Neural-network predictions

crystal & functional & remark & electron Schottky barrier [eV] \\
\hline
AlTi4N3 (0001)/SnSe (010) (Cmcm) interface & ML-r2SCAN+rVV10 with HSE06 band edges & this method failed a lab check & -0.10 \\
P-3m1 Ag2F(01-11) on I-42m Cu2WS4(001) & ML-r2SCAN+rVV10 with HSE06 band edges & this method failed a lab check & 0.44 \\
TaSi2 (0001)/CaMg2Bi2 (0001) interface & ML-r2SCAN+rVV10 with HSE06 band edges & this method failed a lab check & 0.55 \\
PtGe2 (010)/AlN (0001)B interface, fit 3 & ML-r2SCAN+rVV10 with HSE06 band edges & this method failed a lab check & 2.59 \\
MoSi2 (101)/La2Hf2O7 (110) interface & ML-r2SCAN+rVV10 with HSE06 band edges & this method failed a lab check & 2.36 \\
Nb5Te4 (100)/AgGaSe2 (110) interface & ML-r2SCAN+rVV10 with HSE06 band edges & this method failed a lab check & 0.18 \\
YbIn (110)/HfSe2 (0001) interface & ML-r2SCAN+rVV10 with HSE06 band edges & this method failed a lab check & 0.16 \\
I4/mmm MoSi2(101) on Pa-3 ZnSe2(100) & ML-r2SCAN+rVV10 with HSE06 band edges & this method failed a lab check & 1.25 \\
C2/m TaSb2(001) on Fm-3m RbBr(100) & ML-r2SCAN+rVV10 with HSE06 band edges & this method failed a lab check & 1.51 \\
P-6m2 WN(10-10) on R-3m CuGaO2(01-12) & ML-r2SCAN+rVV10 with HSE06 band edges & this method failed a lab check & 1.07 \\
Mo (100)/AlN (10-10) interface & ML-r2SCAN+rVV10 with HSE06 band edges & this method failed a lab check & 2.60 \\
P-62m Yb3Si5(10-10) on P63/mmc Sc2O2S(0001) & ML-r2SCAN+rVV10 with HSE06 band edges & this method failed a lab check & 0.72 \\
P6/mmm MgB2(10-10) on I4/mmm K2HgO2(101) & ML-r2SCAN+rVV10 with HSE06 band edges & this method failed a lab check & 0.74 \\
ScB2 (0001)/RuGe (100) interface & ML-r2SCAN+rVV10 with HSE06 band edges & this method failed a lab check & 0.32 \\
Bi (0001)/CaO (100) interface & ML-r2SCAN+rVV10 with HSE06 band edges & this method failed a lab check & 3.62 \\
Tc (0001)/LiZnN (110) interface & ML-r2SCAN+rVV10 with HSE06 band edges & this method failed a lab check & 0.21 \\
CoGa (110)/Li2Se (111) interface & ML-r2SCAN+rVV10 with HSE06 band edges & this method failed a lab check & 2.08 \\
ZrSi (010)/RbNdS2 (10-14) interface & ML-r2SCAN+rVV10 with HSE06 band edges & this method failed a lab check; 4f levels left out & 0.90 \\
NiSi2 (110)/CaO (100) interface & ML-r2SCAN+rVV10 with HSE06 band edges & this method failed a lab check & 2.94 \\
TiN (100)/BaSi2O5 (100) interface & ML-r2SCAN+rVV10 with HSE06 band edges & this method failed a lab check & 1.79 \\
Bi3Se4 (0001)/Sb2Te3 (0001) interface & ML-r2SCAN+rVV10 with HSE06 band edges & this method failed a lab check & -0.01 \\
Nb2Se (100)/tetragonal ZrO2 (001) interface & ML-r2SCAN+rVV10 with HSE06 band edges & this method failed a lab check & 1.00 \\
Nb3Sn (110)/rhombohedral LaAlO3 (10-14) interface & ML-r2SCAN+rVV10 with HSE06 band edges & this method failed a lab check & 0.99 \\
Pt3Si (10-1)/Li3Sb (110) interface, fit 2 & ML-r2SCAN+rVV10 with HSE06 band edges & this method failed a lab check & 0.68 \\